ML estimates for real and hypothetical materials (not simulated directly).

Compound; Symmetry; Method; Spin-splitting parameter α of the conduction band [eV Å]
Rb3Na(SiO3)2; P-3m1, no. 164; ML-r²SCAN with spin–orbit coupling; 0.000
C14H18N2S5Zn; C2/c, no. 15; ML-r²SCAN with spin–orbit coupling; 0.000
SrScGaGeO6; R3m, no. 160; ML-r²SCAN with spin–orbit coupling; 0.056
Ca8Ga2As2Se7; P-3m1, no. 164; ML-r²SCAN with spin–orbit coupling; 0.000
Ca6AsP2N; P21/c; ML-r²SCAN with spin–orbit coupling; 0.000
Li3SiH7; P4/mbm; ML-r²SCAN with spin–orbit coupling; 0.000
SnGe2S3; Pccn; ML-r²SCAN with spin–orbit coupling; 0.000
C10H6CdP10O6; C2/c, no. 15; ML-r²SCAN with spin–orbit coupling; 0.000
Na4YAl3Si2S12; P-1, no. 2; ML-r²SCAN with spin–orbit coupling; 0.000
LaYSc2O6; P42mc; ML-r²SCAN with spin–orbit coupling; 0.071
Sr2(BO3)F; R-3c, no. 167; ML-r²SCAN with spin–orbit coupling; 0.000
Ba2OSe; P4/nmm, no. 129; ML-r²SCAN with spin–orbit coupling; 0.000
SrTe2; I4/mcm, no. 140; ML-r²SCAN with spin–orbit coupling; 0.000
CsBiO2; C2/c, no. 15; ML-r²SCAN with spin–orbit coupling; 0.000
Cu3P4S3Br3; Pnma, no. 62; ML-r²SCAN with spin–orbit coupling; 0.000
MgMn2Tl2GaI3Br9; Pm; ML-r²SCAN with spin–orbit coupling; 0.184